Machine-learning estimates, not calculations

AlB$_2$ (0001)/rhombohedral LaAlO$_3$ (0001) junction | estimated r2SCAN+rVV10 (remark: this method failed a lab check: work of separation) | ideal work of separation (W$_{sep}$) 0.91 J/m^2
Ti (10-11)/MnPd (001) junction | estimated r2SCAN+rVV10 | ideal work of separation (W$_{sep}$) 4.46 J/m^2